Q: What does ML-r2SCAN+rVV10 give for a (0 0 1)-oriented Cd2Rb3I7 surface [No. 68]?
A: The surface energy σ is 0.2 J m-2.

Q: What does ML-r2SCAN meta-GGA give for MnTe2O5 [No. 154]?
A: The electron effective mass m* is 1.5 m₀.

Q: What does ML-r2SCAN+rVV10 give for a (1 0 0)-oriented Be6SiO8 surface [No. 62]?
A: The E_vac − E_VBM is 7.3 eV.

Q: What does ML-r2SCAN meta-GGA give for a (0 0 1)-oriented PtNb4Ta surface [No. 11]?
A: The r²SCAN adsorption energy of H is -1.0 eV.

Q: What does ML-r2SCAN+rVV10 give for HgGaPS [Pca21]?
A: The lattice contribution to the thermal conductivity at 300 K (directional average, single isotope per element, r2SCAN + BTE) is 1.5 W m-1 K-1.

Q: What does ML-r2SCAN meta-GGA give for Cu2Ni3Hf [No. 160]?
A: The E_f is -0.3 eV/atom.

Task: estimate the ML-r2SCAN meta-GGA result for Fe8Mg48Li7KO64 [No. 139].
Answer: E_f -2.7 eV/atom

Q: What does ML-r2SCAN meta-GGA give for IrTi3Sr4O13 [No. 5]?
A: The ε∞ is 7.2.

Q: What does ML-r2SCAN+U give for Rb6ScRePt3O11 [Immm]?
A: The direction-averaged coefficient of linear thermal expansion (CLTE) at 300 K is 13 ppm/K.

Q: What does ML-r2SCAN+rVV10 give for FrCd3Ga3Sn2Cl17 [P1]?
A: The E_f is -1.3 eV/atom.

Task: estimate the ML-r2SCAN+rVV10 with HSE06 band edges result for the Im-3m molybdenum(110)/I4/m digallium pentatelluride (121) interface (remark: this method failed a lab check).
Answer: n-type Schottky barrier 0.7 eV

Task: estimate the ML-r2SCAN+rVV10 with HSE06 band edges result for the Fm-3m iridium(100)/I4/mcm cesium azide (110) interface (remark: this method failed a lab check).
Answer: n-type Schottky barrier 4.2 eV